formula & space group & functional & estimated band gap E$_g$ [eV] \\
\hline
Ga$_2$Ni$_4$La$_3$ & C2/m & ML-r2SCAN meta-GGA & 0.0 \\
Mo$_3$Co$_2$Ga$_2$V$_6$Nb$_4$ & Immm & ML-r2SCAN meta-GGA & 0.0 \\